# Predictions of a model fitted to DFT for possibly hypothetical materials (not calculations)

## Hg0.0625Zn0.9375Se0.1875Te0.8125/AlSb0.9375As0.0625 interface, (001) orientation, at the in-plane lattice constant of In0.75Al0.25As
ML-HSE06 with spin–orbit coupling results
remark: this method failed a lab check
ΔEv (Hg0.0625Zn0.9375Se0.1875Te0.8125 relative to AlAs0.0625Sb0.9375): -0.45 eV

## CaY2Se2O2 (space group P2/m)
ML-DFT-r2SCAN results
estimated energy gap: 2.57 eV

## non-crystalline Zr0.37Mg0.27Ir0.21Ta0.15
ML-DFT-r2SCAN results
remark: a learned potential made the glass; the modulus is about 15% above a fully relaxed glass's
modulus of elasticity: 86 GPa

## FeCu3Ga4O12 (space group Im-3)
ML-r²SCAN+U results
estimated energy gap: 1.17 eV

## PbBrF (space group Pnma), (101) surface
ML-r²SCAN+D4 results
ionization potential: 6.85 eV

## Ta(110) on ZnWO4(010) (wolframite structure)
ML-r²SCAN+rVV10 with HSE06 band edges results
n-type barrier height: 0.39 eV

## Ni3Pt4Mg2 (space group P3m1)
ML-DFT-r2SCAN results
E_form: -0.40 eV per atom

## Pt(111) on a CuAl2-structured Ni2B(112) substrate
ML-r²SCAN+rVV10 results
remark: this method failed a lab check
ideal work of separation: 4.16 J m⁻²

## Mg3 Pd1 Sc4 (space group P4/mmm, tetragonal)
ML-DFT-r2SCAN results
shear modulus G: 29.7 GPa

## As4 Cd1 In4 Te1 (space group R3m, rhombohedral), Se_As center, in the growth that favours it most
ML-r²SCAN+rVV10 with HSE06 band edges results
remark: further charges may be stable
formation energy for EF in the middle of the band gap: -0.23 eV

## Mo4 O18 Rb6 U1 (space group C2/c, monoclinic)
ML-DFT-HSE06 results
estimated energy gap: 4.34 eV

## Na2HPO4·H2O (space group P-1, triclinic)
ML-DFT-r2SCAN results
shear modulus G: 21.0 GPa

## Cs1 La1 S3 Zn1 (space group Cmcm, orthorhombic)
ML-r²SCAN+rVV10 results
effective mass of electrons: 0.67 mₑ

## Se8 Te1 V2 (space group I422, tetragonal)
ML-r²SCAN+rVV10 results
shear modulus G: 10.6 GPa

## As1 Au1 Se1 (space group P1, triclinic)
ML-DFT-r2SCAN results
estimated energy gap: 0.00 eV

## Pd2Ga/BeTe(001)
ML-DFT-r2SCAN results
specific interface energy γi: 0.95 J m⁻²

## Cd1 Hg1 S8 Sb4 (space group P4bm, tetragonal)
ML-r²SCAN+rVV10 results
hole effective mass mp*: 1.20 mₑ

## Ba1 Cd1 H1 P1 (space group R-3m, rhombohedral)
ML-DFT-r2SCAN results
E_form: -0.75 eV per atom

## amorphous Hf60N40 at 2.537 g/cm³
ML-DFT-r2SCAN results
remark: a learned potential made the glass
static relative permittivity εr: 17.2

## Ag2 Ba1 Ca1 Se4 Te2 Y2 (space group P-1, triclinic)
ML-r²SCAN and r²SCAN+rVV10 results
static dielectric constant κ: 14.7

## monolayer ZrSe2 on CuZn(110)
ML-r²SCAN+rVV10 results
rigid work of separation: 0.69 J m⁻²

## Br1 Cl1 P2 Po2 (space group Cm, monoclinic)
ML-r²SCAN+rVV10 results
effective mass of electrons: 0.229 mₑ

## HfZr2 (space group P6/mmm), neutral Zr vacancy, Zr-rich
ML-DFT-r2SCAN results
formation energy E_f: 2.64 eV

## LaPd5/AlAs(001)
ML-DFT-r2SCAN results
specific interface energy γi: -0.10 J m⁻²